Estimated by a model fitted to DFT

trigonal SiO₂ (101̄0)/tetragonal SrCu₂O₂ (100) stack | ML-predicted r2SCAN+rVV10 | work of separation 2.33 J/m²
Cmcm ZrSi2(010) on P4/mmm BaNb7O9(001) | ML-predicted r2SCAN+rVV10 | work of separation 1.9 J/m²
D022 NbGa₃ (001)/wurtz-stannite Cu₂MgSiS₄ (010) stack | ML-predicted r2SCAN+rVV10 (remark: this method failed a lab check: work of separation) | work of separation 1.14 J/m²
rhombohedral KLaTe₂ (101̄4)/SiO₂ (100) [P4₁2₁2] stack | ML-predicted r2SCAN+rVV10 | work of separation 1.55 J/m²
hcp Tl (101̄0)/fcc Au (111) stack | ML-predicted r2SCAN+rVV10 | work of separation 1.51 J/m²
L12 CuAu₃ (110)/bcc Ta (100) stack | ML-predicted r2SCAN+rVV10 | work of separation 4.53 J/m²
cubic LaSb (100)/tetragonal BaNb₄O₆ (001) stack | ML-predicted r2SCAN+rVV10 | work of separation 0.93 J/m²
bcc Li (110)/scheelite-type SrZnF₄ (112) stack | ML-predicted r2SCAN+rVV10 (remark: this method failed a lab check: work of separation) | work of separation 1.77 J/m²